Machine-learning estimates for known or invented materials (not first-principles results)

Formula	Symmetry	Case	Theory	Remark	VBM depth below vacuum [eV]
Er2O2(MoO4)	C2/c	(111) surface	ML-r²SCAN	4f levels left out	6.71
Cs8MoP14S4(10-3) surface	C2	-	ML-r²SCAN+rVV10	-	3.25
Cu2MgSi3S8(11-23) surface	R-3m	-	ML-r²SCAN	-	5.41
Rb2BeO2(01-1) surface	P-1	-	ML-r²SCAN+rVV10	-	2.63
AlGeAs(01-18) surface	R3m	-	ML-r²SCAN+rVV10	-	5.08
CaHgO2(10-14) surface	R-3m	-	ML-r²SCAN	-	5.35
Ca2OSe	Pmmm	(112) surface	ML-r²SCAN	-	4.23
Na(ClO2)F2(131) surface	Cmcm	-	ML-r²SCAN	-	7.65
KAlP2S7(40-3) surface	C2	-	ML-r²SCAN	-	5.91
Hf7SiO16(210) surface	P-4m2	-	ML-r²SCAN	-	6.93
HfBeCd2O5(111) surface	Cm	-	ML-r²SCAN+D4	-	5.96
BiHfNbO6	Pna21	(100) surface	ML-r²SCAN	-	6.63